However they are worded, all statements below give machine-learned estimates of the named method's results, not calculations or measurements. Some random noise has been added.

Applied to an interstitial W atom at the interface that Si(001) forms with amorphous Y0.8Al0.2O1.5 (remark: an idealized interface; a learned potential made the glass), surrogate r2SCAN gives the interface segregation energy (lowest-energy interface site minus semiconductor bulk site) as -0.10 eV.
Note that the surrogate r2SCAN segregation energy per dopant atom for interstitial Cr at the SiGe(001) face beneath a layer of amorphous Dy2O3 (remark: an idealized interface; a learned potential made the glass) is -2.6 eV.
Surrogate HSE06 predicts the binding energy (separated minus paired, all defects neutral) for a single Hf atom replacing W with one Sc atom in place of a host W atom as its nearest neighbour in monolayer WSe2 to be 0.78 eV.
In this work, the work of adhesion (energy per area to part the interface into relaxed surfaces, leaving the impurity where the energy is lower) for In(101)/Mo-ended cubic perovskite-type SrMoO3(001) with 5.1 B atoms per square nanometre between film and substrate (remark: this method has passed no lab check, and failed one on pairs that react) at the surrogate r2SCAN+rVV10 level is 1.2 J/m².
The surrogate HSE06 value of the total binding energy (energy released on assembling the neutral cluster from isolated neutral defects) for a vacancy decorated with three Bi and one Sn on adjacent substitutional sites in silicon is about 5.7 eV.
Within the surrogate r2SCAN+rVV10 approximation, the relaxed film-substrate work of separation for the Re(0001)/tugarinovite-type MoO2(010) stack with O at a coverage of 1/2 ML between the layers (remark: this method has passed no lab check, and failed one on pairs that react) takes the value about 1.3 J/m2.
